Estimates for ideal, clean interfaces

NdGa2(10-12) covered by Y2BiO2(001); ML-estimated r²SCAN+rVV10; work of separation per unit area 2.1 J/m²
Nb5Se4(110) covered by Ta5Si3(211); ML-estimated r²SCAN+rVV10; work of separation per unit area 2.14 J/m²
BaNbO3(110) covered by ZrC(100); ML-estimated r²SCAN+rVV10; work of separation per unit area 1.69 J/m²
Ta(110) bonded to B-ended TaB2(0001) (aluminium diboride structure); ML-estimated r²SCAN+rVV10 (remark: this method has passed no lab check, and failed one on pairs that react); interface separation energy 6.3 J/m²
InGaP2(001) [zincblende (100)] covered by Fe3Al(100); ML-estimated r²SCAN+rVV10 (remark: this method failed a lab check: work of separation); work of separation per unit area 3.06 J/m²
YAg(100) covered by Co2Si(001); ML-estimated r²SCAN+rVV10; work of separation per unit area 4.03 J/m²
Ti2O(10-10) covered by TiTc(110); ML-estimated r²SCAN+rVV10; work of separation per unit area 4.81 J/m²
ThN(100) covered by TaN(11-20) (P-6m2); ML-estimated r²SCAN+rVV10; work of separation per unit area 2.46 J/m²
c-BN(110) covered by tetragonal HfO2(101); ML-estimated r²SCAN+rVV10; work of separation per unit area 1.47 J/m²
LiZnN(110) covered by InP(110); ML-estimated r²SCAN+rVV10; work of separation per unit area 0.98 J/m²
Fe(110) bonded to SrVO3(110) (cubic perovskite structure); ML-estimated r²SCAN+rVV10 (remark: this method has passed no lab check, and failed one on pairs that react); interface separation energy 1.81 J/m²
SiTe2(01-11) covered by TiRu(111); ML-estimated r²SCAN+rVV10; work of separation per unit area 3.68 J/m²
Pm-3m YZn(110) on I41md TaAs(103); ML-estimated r²SCAN+rVV10; work of separation per unit area 2.62 J/m²
orthorhombic BaTiO3(010) covered by CrB(010); ML-estimated r²SCAN+rVV10 (remark: this method failed a lab check: work of separation); work of separation per unit area 1.57 J/m²
ThNiSn(110) covered by CuS2(110); ML-estimated r²SCAN+rVV10 (remark: this method failed a lab check: work of separation); work of separation per unit area 2.92 J/m²
P6/mmm NbB2(0001) on Pm-3m HfIr3(100); ML-estimated r²SCAN+rVV10; work of separation per unit area 6.86 J/m²
Pm-3m ZrRu(100) on P4/mcc NbTe4(110); ML-estimated r²SCAN+rVV10; work of separation per unit area 2.91 J/m²
ErMg(111) covered by Fe(110); ML-estimated r²SCAN+rVV10; work of separation per unit area 3.05 J/m²
P63/mmc Ti(0001) on P2/c InTaO4(110); ML-estimated r²SCAN+rVV10 (remark: this method failed a lab check: work of separation); work of separation per unit area 3.47 J/m²
BP(110) covered by BaHCl(001); ML-estimated r²SCAN+rVV10; work of separation per unit area 0.32 J/m²
Pm-3m LaPb3(100) on Pm-3m Ca3SnO(110); ML-estimated r²SCAN+rVV10 (remark: this method failed a lab check: work of separation); work of separation per unit area 1.02 J/m²
HfRu(100) covered by ThSe(100); ML-estimated r²SCAN+rVV10; work of separation per unit area 3.14 J/m²
Be(0001) covered by Au(111); ML-estimated r²SCAN+rVV10; work of separation per unit area 2.82 J/m²
Fm-3m Ag(110) on Pbam Ru5Si3(110); ML-estimated r²SCAN+rVV10; work of separation per unit area 3 J/m²